Surrogate-model predictions (not simulated directly)

| Crystal | Space group | System | Method | Remark | Result |
|---|---|---|---|---|---|
| a-Ge56Te19Se13Si12 | - | - | ML-r²SCAN with HSE06's shift | a learned potential made the glass; this method failed a lab check | estimated Tauc band gap 0.56 eV |
| Cd0.125Mg0.875Se0.875Te0.125/AlAs1−xSbx (x = 0.3125) heterojunction, (110) orientation, at the in-plane lattice constant of GaAs0.3125Sb0.6875 | - | - | ML-HSE06 + spin-orbit coupling | this method failed a lab check | valence band discontinuity ΔEv (positive if higher in the first layer) -1.53 eV |
| InNb on amorphous HfO2 | - | - | ML-r²SCAN | a learned potential made the glass; this method failed a lab check | gate electrode EWF 3.99 eV |
| BiSnKCl6 | P-1 | - | ML-r²SCAN+rVV10 | - | me* 1.10 m₀ |
| Al3Zr on amorphous ZrO2 with 4.5 O/nm² between them | - | - | ML-r²SCAN | a learned potential made the glass | work of adhesion Wad for rigid separation 3.10 J m⁻² |
| GaSe monolayer contacted by Ti2CCl2 | - | - | ML-r²SCAN+rVV10 | - | work of adhesion W_adh for rigid separation 0.23 J m⁻² |
| a-Te44Si35Sb21 | - | - | ML-r²SCAN+rVV10 | a learned potential made the glass | per-atom formation energy 0.07 eV/atom |
| Ga2MgO4 (0001) | R-3 | - | ML-r²SCAN | - | E_vac − E_VBM 6.19 eV |
| a-Se59Ge19As14In8 | - | - | ML-r²SCAN+rVV10 | a learned potential made the glass | per-atom formation energy -0.21 eV/atom |
| CaTa2O9P2 | Pnma | - | ML-HSE | - | electronic dielectric constant 3.64 |
| a-Sc2O3-Al2O3-TiO2 (molar ratio 33.3:29.3:37.4) | - | - | ML-r²SCAN | a learned potential made the glass | estimated band gap (tail states included) 3.30 eV |
| In2FeSe3S | P3m1 | - | ML-r²SCAN+rVV10 | - | modulus of elasticity in shear 16.0 GPa |
| Ga2B | C2/m | (021) surface | ML-RPBE | - | adsorption energy of atomic hydrogen at the GGA-RPBE level -0.01 eV |
| LiZnP (110)/cubic ZnS (110) heterojunction | - | - | ML-r²SCAN+rVV10 with HSE06 band edges | - | valence band discontinuity ΔEv (positive if higher in the film) 1.48 eV |
| AuLaGe | P6_3mc | - | ML-r²SCAN | without LO-TO splitting | highest Γ-point phonon frequency 185 cm-1 |
| amorphous SiO2/HfO2 gate stack with 75% Yb–25% Pa oxide dipole layer | - | - | ML-r²SCAN | a learned potential made the glass; this method failed a lab check; the HfO2 is largely crystalline | ΔVth -0.156 V |
| amorphous SiO2/HfO2 gate stack with 75% Ba–25% Rb oxide dipole layer | - | - | ML-r²SCAN | a learned potential made the glass; this method failed a lab check; the HfO2 is largely crystalline | ΔVth -1.555 V |
| K3SbO4 | Pnn2 | - | ML-r²SCAN+rVV10 | - | κL (avg., isotopically pure, 300 K, r2SCAN-BTE) 0.93 W/m-K |
| CuAlS2 (110) deposited on RbHoSe2 (10-14), coincidence cell 3 | - | - | ML-r²SCAN+rVV10 | this method failed a lab check | work of separation per unit area 0.53 J m⁻² |
| AlSb | - | aluminum–antimony anti-site defect pair, charge: 0 | ML-r²SCAN+rVV10 | - | antisite pair formation energy (nearby sites) 2.85 eV |
| AlxGa1−xAs (x = 0.375)/AlAs1−xPx (x = 0.25) heterojunction, (001) orientation, at the in-plane lattice constant of GaAs | - | - | ML-HSE06 + spin-orbit coupling | this method failed a lab check | valence band discontinuity ΔEv (positive if higher in the first layer) 0.47 eV |
| amorphous B0.8Sc0.2O1.5 on top of GaN | - | - | ML-r²SCAN with hybrid band edges | a learned potential made the glass; this method failed a lab check | conduction band discontinuity (insulator minus the semiconductor) 3.94 eV |
| Pb2Ti2NaRbO7 | C2/m | - | ML-r²SCAN | - | hole eff. mass 2.17 m₀ |
| V6CuRh | Pm-3 | (111) surface | ML-r²SCAN | - | workfunction 3.94 eV |